crystal & space group & functional & remark & result \\
\hline
PdFeF$_6$ & R-3 & ML-r2SCAN+U & - & valence-band density-of-states effective mass 4.4 m_e \\
Mg$_2$Cd$_2$S$_3$(SH)$_2$ & P-3m1 & ML-r2SCAN+SOC & - & SOC-induced valence-band spin splitting 0.00 meV \\
Ca$_3$Au$_2$In & P4/mmm & ML-r2SCAN meta-GGA & - & reflectance at 633 nm 68.2 % \\
Ca$_{10}$Al$_{28}$ZnSn$_{14}$Ru$_7$Rh$_2$ & C2/m & ML-r2SCAN meta-GGA & - & density of states at the Fermi energy 0.315 per eV per atom \\
Sb6O11F & P1 & ML-r2SCAN+U & - & average volume per atom 14.2 A^3/atom \\
Zr$_2$Ni/β-Ga$_2$O$_3$(001) & - & ML-r2SCAN with HSE06 band edges & this method failed a lab check & Φ$_{Bp}$ 4.33 eV \\
Mn3Fe2Si5Ru5Rh5 & R3 & ML-r2SCAN meta-GGA & - & single-crystal elastic constant C33 379 GPa \\
Mg$_2$IrAg & P6$_3$/mmc & ML-r2SCAN meta-GGA & - & lateral contraction ratio ν 0.358 \\
Rb$_6$As$_2$O & R-3 & ML-r2SCAN+rVV10 & - & average volume per atom 35.1 A^3/atom \\
Sc$_2$SiTe$_5$ & C2/c & ML-r2SCAN shifted to the HSE06 gap & - & energy at which direct absorption first reaches 1 per micrometre 1.27 eV \\
Cu$_2$CoScO$_5$ & C2/m & ML-r2SCAN+U shifted to the HSE06 gap & - & long-wavelength Δn 0.223 \\
K$_2$TiSeS$_2$ & Cmcm & ML-r2SCAN+rVV10 and r2SCAN & - & total IR intensity 2889 km/mol \\